Formula & Theory & Estimated band gap of MgS$_{0.875}$Se$_{0.125}$ [eV] \\
\hline
interface of MgS$_{1-x}$Se$_{x}$ (x = 0.125) with In$_{0.5}$Ga$_{0.5}$As$_{0.1875}$P$_{0.8125}$ on a (001) InP substrate & ML-HSE06 + SOC & 3.83 \\